crystal; method; remark; mass per unit volume [g/cm3]
amorphous (In2O3)0.282(SiO2)0.513(SnO2)0.205; ML-r2SCAN+rVV10; a learned potential made the glass; 4.99
amorphous (SiO2)0.506(Al2O3)0.176(CaO)0.282(TiO2)0.035; ML-r2SCAN+rVV10; a learned potential made the glass; 2.72
amorphous Zn71Mg23Ni6 oxide; ML-r2SCAN+rVV10; a learned potential made the glass; 4.91
amorphous (Ga2O3)0.961(HfO2)0.039; ML-r2SCAN+rVV10; a learned potential made the glass; 5.37